Estimates for ideal, clean interfaces

Compound & Theory & Remark & Work of separation [J m⁻²] \\
\hline
NiB(110) [Cmcm] on RbLuSe$_2$(0001) [R-3m] & ML-predicted r2SCAN+rVV10 & this method failed a lab check: work of separation & 0.52 \\
LiI(110) [Fm-3m] on LiCl(100) [Fm-3m] & ML-predicted r2SCAN+rVV10 & - & 0.23 \\
W(111) [Im-3m] on CaGeN$_2$(001) [I-42d] & ML-predicted r2SCAN+rVV10 & this method failed a lab check: work of separation & 3.54 \\
HfZrO$_4$(101) [P-1] [baddeleyite (-101)] on Bi$_2$Al$_4$O$_9$(100) [Pbam] & ML-predicted r2SCAN+rVV10 & - & 0.38 \\